ML-r2SCAN+rVV10 gives 1L-GaS in contact with PdBi2 a unrelaxed work of separation of 0.25 J/m².

ML-r2SCAN meta-GGA predicts that NaAu2Zn3 (space group P6/mmm, no. 191) has a plasma frequency of 6.90 eV.

ML-HSE06 hybrid DFT gives V_Ta in Ta2InBSe4 (space group I-4, no. 82) (remark: further charges may be stable) a transition level above valence band (0/-1) of 0.47 eV.

ML-r2SCAN meta-GGA predicts that Sc2HfAg (010) (space group Fmm2, no. 42) has a work function of 3.57 eV.

ML-r2SCAN meta-GGA gives P in dilute solid solution in Si (silicon) (space group I41/amd, no. 141) a heat of solution from its element of 0.03 eV.

ML-r2SCAN+rVV10 gives CuSc2O3(WO3) (space group Pc, no. 7) a formation energy of -2.79 eV/atom.

ML-r2SCAN meta-GGA predicts that LaYCu6Ga4Rh4O24 (space group Fd-3, no. 203) has a bulk modulus of 228 GPa.

ML-r2SCAN meta-GGA predicts that Dion–Jacobson potassium calcium niobate (space group P21/m, no. 11) has a mean lattice thermal conductivity with one isotope of each element at 300 K by the Boltzmann equation in r2SCAN of 3.00 W/(m K).

ML-r2SCAN meta-GGA gives the Yb/ZnTe(110) metal-semiconductor junction an interface energy of -3.31 J/m².

ML-r2SCAN+rVV10 gives K2CdMgCl6 (space group P21/c, no. 14) a hole mass of 3.5 m_e.

ML-r2SCAN+rVV10 gives Li2ReI4Cl2 (space group C2/m) a hole mass of 1.24 m_e.

ML-r2SCAN meta-GGA predicts that Zr2P12As7 (space group P-6, no. 174) has an estimated band gap of 0.00 eV.

ML-r2SCAN meta-GGA gives amorphous SiO2/HfO2 with a mixed-oxide dipole layer (75% Dy, 25% Eu) (remark: a learned potential made the glass; this method failed a lab check; the HfO2 is largely crystalline) a threshold shift of -0.406 V.

ML-HSE06 hybrid DFT gives HfGeO4 (space group P2/c) an estimated band gap of 5.87 eV.

ML-r2SCAN+rVV10 with HSE06 band edges predicts that PtSi(100) deposited on Y2O3(110) (remark: this method failed a lab check) has an electron barrier of 1.90 eV.

ML-DFT (PBEsol) gives the (10-11) surface of Sc4Ta3C7 (space group R-3m) a work function of 3.55 eV.